Estimated by a model fitted to DFT

Within ML-r2SCAN+rVV10, Zr2Si(001) [I4/mcm] on a Pa(110) [I4/mmm] substrate is found to have a work of separation of 3.35 J/m².

TaN(10-10) [P-62m] on a Nb5Ge3(101) [I4/mcm] substrate was studied in ML-r2SCAN+rVV10, where its work of separation equals 4.59 J/m².

Within ML-r2SCAN+rVV10, R-3m RbHoS2(10-14) on I-42m Cu2CdGeTe4(110) is found to have a work of separation of 0.51 J/m².

TaON(100) [P21/c] on a Ba4Sb2O(001) [I4/mmm] substrate was studied in ML-r2SCAN+rVV10, where its work of separation equals 0.97 J/m².